We used a machine-learned model to estimate what the named method would give for every value below; these are not calculations or measurements. Some random noise has been added.

System: a complex of one vacancy and three S and one Mg on adjoining lattice sites in Si (remark: all defects neutral); functional: ML-DFT-HSE06; overall binding energy: about 9.9 eV.
According to ML-DFT-HSE06, the E$_{bind}$ for neutral defects (energy cost of separating the pair) for Al at an interstitial site paired with Bi on a lattice site in silicon (Si) equals 0.3 eV.
For a single Ru interstitial in the interfacial region of pentatungsten trisilicide/silicon(111) (remark: an idealized interface), ML-DFT-r2SCAN gives the segregation energy (negative when the best interface site is more stable than a site inside the semiconductor) as -3.0 eV.
Result for bromine at the silicon position paired with zinc at an interstitial site in zinc-blende SiGe (an ordered alloy), ML-DFT-HSE06 level, binding energy (positive if they attract) (between neutral defects): about 2.1 eV.
Based on ML-DFT-HSE06, the pair binding energy (neutral defects, energy cost of separating the pair) for the B_i-Sb_Al associate in aluminum nitride is estimated at 0.93 eV.
Turning to Bi on O's site next to S on O's site in alpha-SnO (P4/nmm), the ML-DFT-HSE06 binding energy E_b (neutral defects, positive if bound) amounts to 0.24 eV.
Based on ML-DFT-HSE06, the association energy for neutral pair from neutral constituents (energy cost of separating the pair) for the complex formed by an As dopant on a Ga site and a F interstitial in beta-Ga2O3 is estimated at about 4.06 eV.
ML-DFT-HSE06 predicts the binding energy Eb for neutral defects (> 0 is attractive) for Bi_O-Sc_i in α-quartz germanium dioxide to be 1.92 eV.
